Properties predicted by machine learning for real and hypothetical materials (not simulated directly):

Q: What does ML-r2SCAN give for AlGaY (P6$_{3}$/mmc, No. 194)?
A: The elastic shear modulus is 61 GPa.